Machine-learning estimates, not calculations

ML-predicted HSE06 predicts that tungsten on the hafnium site next to interstitial potassium in monoclinic HfO2 has a complex binding energy, W_Hf(-1) + K_i(-1) → W_Hf–K_i(-2) of 1.29 eV.